# Neural-network predictions for known or invented materials

When the As$_{\mathrm{Si}}$ defect in tetragonal SiS$_{2}$ (silicon(IV) sulfide) (I$\bar{4}$2d) is calculated with ML-r²SCAN with HSE06 band edges (remark: further charges may be stable), the (+1/0) donor level above the valence band is 2.03 eV. We ran ML-r²SCAN with HSE06 band edges on the La$_{\mathrm{Ca}}$ defect in cubic Ca$_{2}$NF (calcium nitride fluoride) (Fd$\bar{3}$m) (remark: further charges may be stable) and found that its (+1/0) donor level above the valence band is 2.22 eV. When the v$_{\mathrm{O}}$ defect in tetragonal SrCo$_{2}$O$_{4}$ (I4$_{1}$/a) is calculated with ML-r²SCAN with HSE06 band edges (remark: further charges may be stable), the (+1/0) donor level above the valence band is 1.65 eV. When Zn on Sc's site in YScO3 (P63cm) is calculated with ML-HSE06 hybrid DFT (remark: further charges may be stable), the (+1/0) donor level above the valence band is 0.51 eV. We ran ML-HSE06 hybrid DFT on the H$_{\mathrm{i}}$ defect in rhombohedral LiSbF$_{6}$ (lithium antimony hexafluoride) (R$\bar{3}$) (remark: further charges may be stable) and found that its (+1/0) donor level above the valence band is 5.89 eV. We ran ML-DD-RSH-CAM on the v$_{\mathrm{As}}$ defect in luzonite-type In$_{0.25}$Ga$_{0.75}$As (remark: further charges may be stable) and found that its (+1/0) donor level above the valence band is 0.87 eV. When N on Ge's site in Sr3GeO (Pnma) is calculated with ML-HSE06 hybrid DFT (remark: further charges may be stable), the (+1/0) donor level above the valence band is 0.41 eV. We ran ML-r²SCAN with HSE06 band edges on the v$_{\mathrm{O}}$ defect in rhombohedral YOF (yttrium oxide fluoride) (R$\bar{3}$m) (remark: further charges may be stable) and found that its (+1/0) donor level above the valence band is 4.82 eV.